crystal  space group  theory  electron band mass [m₀]
Rb6Y3Nb2S18  P212121  ML-r2SCAN+rVV10  6.3
CdRb₂S₄Ti  Fddd  ML-r2SCAN+rVV10  3.3
BCl₂CsF₄Pb  P4̄m2  ML-DFT (r2SCAN)  0.85
sodium tetrasilicate  P6₃/m  ML-DFT (r2SCAN)  0.50
Nd2In2B6O15  P4mm  ML-DFT (r2SCAN)  0.61
HgLiRbSe₂  I4̄m2  ML-r2SCAN+rVV10  0.172
CsI₅SrZn  C2/c  ML-r2SCAN+rVV10  0.46
Ac3Dy2Ni5I5O10  Cmmm  ML-r2SCAN+rVV10  4.0